All results below come from a machine-learned surrogate that estimates what the named method would give; none is a calculation or measurement. Some random noise has been added.

Our surrogate HSE06 estimate of the pair binding energy (neutral charge states, negative if unbound) for the nearest-neighbour pair of the Pd_i defect and Si at a site normally held by As in zinc-blende AlAs is about 2.0 eV.
If you need the relaxed separation work for Ta(110) bonded to B-type pentoxide-type Ta2O5(100) with Al at a dose of 7.5e14 cm^-2 in between (remark: this method failed a lab check: a work of adhesion's change between two substrates), surrogate r2SCAN+rVV10 gives 1.5 J/m2.
In the case of Cu(111) on tugarinovite-type MoO2(-101) with 7.4 F atoms per square nanometre where the two meet (remark: this method has passed no lab check, and failed one on pairs that react), the relaxed separation energy per unit area from surrogate r2SCAN+rVV10 is about 2.0 J/m2.
Our surrogate HSE06 estimate of the binding energy (drop in energy from two distant neutral defects to one neutral pair) for a single Al atom replacing Ga next to a single Mo interstitial in GaP is 0.5 eV.
The surrogate r2SCAN number for the segregation energy (best interface site versus semiconductor bulk, negative values favour pile-up) of substitutional Zn where Mo3Ge (A15) meets Ge(110) (remark: an idealized interface) is -1.1 eV.
The surrogate HSE06 number for the interstitial trapping energy (energy before capture minus energy after, neutral charge states throughout) of an interstitial Ti atom held at a vacancy whose nearest neighbours include one Al in Ge is 2.0 eV.
Method: surrogate r2SCAN; property: relaxed adhesion energy (work per area to split the interface, minimized over which surface keeps the impurity); structure: the Cd(0001)/LaOBr(001) (matlockite structure) boundary decorated with 12.2 atoms/nm² of S (remark: not checked against measurements); value: 0.0 J/m².
According to surrogate r2SCAN, the relaxed separation energy per unit area for the Ag(001)-on-MgF2(100) (rutile structure) interface carrying F at 3.6 atoms per nm² (remark: not checked against measurements) equals about 0.6 J/m2.
The surrogate HSE06 result for the pairwise binding energy of the W interstitial adjacent to the N interstitial in Si (remark: all defects neutral) is about 1.6 eV.
Density functional theory with surrogate HSE06 puts the binding energy (separated minus paired, all defects neutral) for the Zn_i defect and an interstitial Cu atom on neighbouring sites in MoS2 (P63/mmc) at about 0.5 eV.
Note on a single S atom replacing Si at the SiGe(001) face beneath a layer of Cr3Ge (A15) (remark: an idealized interface): segregation energy (final minus initial energy as the dopant leaves the semiconductor interior for the best interface site) with surrogate r2SCAN is about -2.3 eV.
With exchange and correlation described by surrogate HSE06, the pair binding energy for a defect pair in Ge with a single Ca atom replacing Ge next to Al at an interstitial site (remark: all defects neutral) is about 2.3 eV.
